Approximate values from a learned model (not calculations).

With ML-r2SCAN+rVV10, we obtain for Rb2NpF2Cl4 (C2/m, No. 12) an effective mass of a hole (m*h) of 26.3 m_0.
With ML-r2SCAN+rVV10, we obtain for palladium tantalum oxide (PdTa2O7) (C2/c, No. 15) an effective mass of a hole (m*h) of 3.12 m_0.
Calculations on Pb(FO3)2 (P1, No. 1) with ML-DFT-r2SCAN yield an effective mass of a hole (m*h) of 7.8 m_0.
Calculations on gallium niobium tungsten oxide (GaNbWO6) (Pbcn, No. 60) with ML-DFT-HSE06 yield an effective mass of a hole (m*h) of 2.49 m_0.
With ML-DFT-r2SCAN, we obtain for OsAsTe (P21/c) an effective mass of a hole (m*h) of 0.82 m_0.
With ML-DFT-r2SCAN, we obtain for RbBa2Tl3Ni2F12 (P-1, No. 2) an effective mass of a hole (m*h) of 5.5 m_0.
With ML-HSE06 with spin-orbit coupling where it matters, averaged at 300 K, over all directions, we obtain for barium mercury beryllium telluride (BaHgBe2Te4) (I-4, No. 82) a HSE06 mean hole effective mass mh* of 0.45 m_0.
Calculations on ThFeNi2BiO7 (Cmmm, No. 65) with ML-r2SCAN+U yield an effective mass of a hole (m*h) of 1.88 m_0.
Calculations on Ba3La3Mg3Sn2GeSb3 (Cc, No. 9) with ML-r2SCAN+rVV10 yield an effective mass of a hole (m*h) of 0.66 m_0.
Calculations on LiErSe2 (R-3m) with ML-DFT-r2SCAN yield an effective mass of a hole (m*h) of 0.73 m_0.
Calculations on C14H20O3S (C2, No. 5) with ML-DFT-r2SCAN yield an effective mass of a hole (m*h) of 12.2 m_0.
Calculations on NbSn6P2C3O18 (P-1, No. 2) with ML-DFT-r2SCAN yield an effective mass of a hole (m*h) of 7.2 m_0.
Calculations on Mg2Sn3HgGe9Te15 (P31, No. 144) with ML-r2SCAN+rVV10 yield an effective mass of a hole (m*h) of 0.39 m_0.
Calculations on lithium tin fluoride (LiSn2F6) (P-1, No. 2) with ML-r2SCAN+U+rVV10 yield an effective mass of a hole (m*h) of 2.55 m_0.
With ML-r2SCAN+rVV10, we obtain for C34H28F4Cu2N2O8 (P-1, No. 2) an effective mass of a hole (m*h) of 15.9 m_0.
Calculations on copper nickel vanadium oxide (CuNiV4O12) (C2, No. 5) with ML-r2SCAN+U yield an effective mass of a hole (m*h) of 12.6 m_0.
Calculations on gallium oxide (Ga2O5) (Pmmn, No. 59) with ML-r2SCAN+U+rVV10 yield an effective mass of a hole (m*h) of 2.80 m_0.
With ML-r2SCAN+rVV10, we obtain for cesium sodium mercury selenide (CsNaHgSe2) (Cmme, No. 67) an effective mass of a hole (m*h) of 1.50 m_0.
With ML-DFT-r2SCAN, we obtain for K3Ce3ZrS8 (R-3m) an effective mass of a hole (m*h) of 48 m_0.
Calculations on TlGeH8N2F7 (C2/c, No. 15) with ML-r2SCAN+rVV10 yield an effective mass of a hole (m*h) of 3.3 m_0.
Calculations on strontium lanthanum gallium telluride (Sr6La2Ga4Te15) (Cc, No. 9) with ML-DFT-r2SCAN yield an effective mass of a hole (m*h) of 1.14 m_0.
Calculations on Sr3MgSi2O8 (P-3m1, No. 164) with ML-DFT-r2SCAN yield an effective mass of a hole (m*h) of 3.7 m_0.
With ML-r2SCAN+rVV10, we obtain for Cs2NaLuI6 (Fm-3m) an effective mass of a hole (m*h) of 1.19 m_0.
Calculations on Na4Ni7(AsO4)6 (Cm, No. 8) with ML-r2SCAN+U yield an effective mass of a hole (m*h) of 9.2 m_0.
Calculations on chromium titanium tantalum oxide (CrTiTaO6) (P-31c, No. 163) with ML-r2SCAN+U yield an effective mass of a hole (m*h) of 5.2 m_0.
Calculations on Pb5HfSi4O15 (P1) with ML-DFT-r2SCAN yield an effective mass of a hole (m*h) of 2.82 m_0.
Calculations on cubic Mn-I boracite (Mn3B7O13I) with ML-r2SCAN+U yield an effective mass of a hole (m*h) of 19.0 m_0.
With ML-r2SCAN+U, we obtain for MnAmSbO6 (P-31c, No. 163) an effective mass of a hole (m*h) of 5.3 m_0.
With ML-DFT-r2SCAN, we obtain for Ra3Ag2GeP4O16 (Pmmn, No. 59) an effective mass of a hole (m*h) of 6.7 m_0.
Calculations on C12H20N2O6 (P-1) with ML-r2SCAN+rVV10 yield an effective mass of a hole (m*h) of 9.4 m_0.
With ML-DFT-r2SCAN, we obtain for cesium cerium vanadium oxide (CsCeVO5) (C2/c, No. 15) an effective mass of a hole (m*h) of 2.85 m_0.
With ML-r2SCAN+U, we obtain for Ba2Mn3(SeO3)6 (P21/c, No. 14) an effective mass of a hole (m*h) of 22.2 m_0.